Calculated results with some random noise added

compound; space group; case; functional; transition level (1+/2-) below E_c [eV]
ordered Hf0.5Zr0.5O2; Pc; N at the O position next to N at the O position, ordered arrangement of the alloy atoms; approximate DFT-HSE06; 2.81